Estimated by a model fitted to DFT

Crystal, Functional, Remark, Result
Y (0001)/Re-ended ReB2 (0001) interface, surrogate r2SCAN+rVV10, "this method has passed no lab check, and failed one on pairs that react", ideal work of separation (W_sep) 3.5 J/m^2
C2/m Hf2Te(001) on P4/mmm MnGa(001), surrogate r2SCAN+rVV10, -, separation work 2 J/m^2
Ir(111) on TaN-ended Ta2N(−12−11) (ε-Fe2N structure), surrogate r2SCAN+rVV10, "this method has passed no lab check, and failed one on pairs that react", ideal work of separation (W_sep) 5.2 J/m^2
orthorhombic CuTe (001)/stannite Cu2CdSnTe4 (001) interface, surrogate r2SCAN+rVV10, this method failed a lab check: work of separation, separation work 0.3 J/m^2
orthorhombic Ag2SiO3 (010)/monoclinic MgWO4 (010) interface, surrogate r2SCAN+rVV10, -, separation work 0.8 J/m^2
hexagonal Zr (0001)/trigonal SrMg2As2 (0001) interface, surrogate r2SCAN+rVV10, this method failed a lab check: work of separation, separation work 1.6 J/m^2
Fd-3m TiW(110) [bcc (110)] on P213 RuSi(100), surrogate r2SCAN+rVV10, this method failed a lab check: work of separation, separation work 4.7 J/m^2
fcc Ni (110)/monoclinic TaSe3 (001) interface, surrogate r2SCAN+rVV10, -, separation work 2.4 J/m^2
hexagonal Be (0001)/hexagonal Tm (10-10) interface, surrogate r2SCAN+rVV10, -, separation work 2.9 J/m^2
Li (110)/MgWO4 (010) interface, surrogate r2SCAN+rVV10, this method failed a lab check: a work of adhesion's change between two substrates, ideal work of separation (W_sep) 1.2 J/m^2
P63/mcm Zr5Si3(10-10) on Pna21 BiInO3(100), surrogate r2SCAN+rVV10, this method failed a lab check: work of separation, separation work 3.8 J/m^2
orthorhombic ScSi (010)/trigonal SrMg2N2 (0001) interface, surrogate r2SCAN+rVV10, this method failed a lab check: work of separation, separation work 1.3 J/m^2
cubic ZrIr3 (111)/L12 ThRh3 (100) interface, surrogate r2SCAN+rVV10, -, separation work 4.5 J/m^2
hexagonal Nb2GaC (0001)/cubic BP (111)B interface, surrogate r2SCAN+rVV10, this method failed a lab check: work of separation, separation work 3.9 J/m^2
fluorite CaF2 (111)/cubic Li2Te (111) interface, surrogate r2SCAN+rVV10, -, separation work 0.4 J/m^2
I4/mmm In(110) on Fm-3m Al(110), surrogate r2SCAN+rVV10, -, separation work 1.2 J/m^2
Na (110)/baddeleyite-type ZrO2 (001) interface, surrogate r2SCAN+rVV10, this method failed a lab check: a work of adhesion's change between two substrates, ideal work of separation (W_sep) 0.8 J/m^2
Ccce AuSn4(001) on C2/m NbAs2(10-1), surrogate r2SCAN+rVV10, -, separation work 1.2 J/m^2
tetragonal YSi2 (001)/anti-PbCl2-type Cs2S (001) interface, surrogate r2SCAN+rVV10, this method failed a lab check: work of separation, separation work 0.5 J/m^2
cubic FeRh (110)/monoclinic TaSe3 (001) interface, surrogate r2SCAN+rVV10, -, separation work 1.9 J/m^2
orthorhombic Ir3Si4 (100)/tetragonal FeNi (100) interface, surrogate r2SCAN+rVV10, -, separation work 4.2 J/m^2
cubic ScAl3 (100)/cubic CdSe (100) interface, surrogate r2SCAN+rVV10, this method failed a lab check: work of separation, separation work 1.3 J/m^2
B2 ErMg (100)/M'-GdTaO4 (001) interface, surrogate r2SCAN+rVV10, this method failed a lab check: work of separation, separation work 2.4 J/m^2
Pb(111) on Ti-ended Ti2SnC(0001) (211 MAX structure), surrogate r2SCAN+rVV10, "this method has passed no lab check, and failed one on pairs that react", ideal work of separation (W_sep) 2.6 J/m^2